Machine-learning estimates, not calculations

At the estimated HSE06 level, Ge_i [-2] in SiO2 [P3221] (α-quartz) shows a migration barrier of 1.06 eV.